Sc-Zr-Ni compound Sc2ZrNi2 [P4/mbm, #127] by ML-r²SCAN => heat of formation -0.32 eV/atom
Sr2AgO3 [Cmcm] by ML-r2SCAN+rVV10 => heat of formation -2.13 eV/atom